Task: estimate the ML-r2SCAN+rVV10 result for I-42d ZnSiAs2(101) on Cc BiScO3(010) (remark: this method failed a lab check).
Answer: work of separation 0.85 J/m²